1. NaPrHfO4 (Pbcn): ML-r2SCAN elastic modulus c12 75 GPa
2. orthorhombic AlMg2Y2LiB12 (Pmc21): ML-r2SCAN elastic modulus c12 57 GPa
3. Eu2Mg (P-3m1): ML-r2SCAN elastic modulus c12 14 GPa
4. orthorhombic AlZnNOF6 (Imma): ML-r2SCAN elastic modulus c12 35 GPa